Estimated by a model fitted to DFT

We ran surrogate r2SCAN+rVV10 on Y₂C₃(100) on a TbAs(100) substrate and found that its work of separation is 1.6 J/m².
When Ti₅Al₂C₃(0001) on a cubic CdS(111)A substrate is calculated with surrogate r2SCAN+rVV10 (remark: this method failed a lab check: work of separation), the work of separation is 3.5 J/m².
We ran surrogate r2SCAN+rVV10 on Rb₂S₃(010) on a La₃TaO₇(100) substrate and found that its work of separation is 1.1 J/m².
When ScS(100) on a SiO₂(001) (I-42d) substrate is calculated with surrogate r2SCAN+rVV10 (remark: this method failed a lab check: work of separation), the work of separation is 1.4 J/m².